Estimated by a model fitted to DFT

Pnma SrRuO3(010) on Pnnm FeP2(101) was studied in estimated r2SCAN+rVV10 (remark: this method failed a lab check: work of separation), where its interface separation energy equals 3.03 J m-2. Within estimated r2SCAN+rVV10, P63/mcm Hf5Si3(10-11) on P4/mmm PdHg(110) is found to have an interface separation energy of 3.06 J m-2.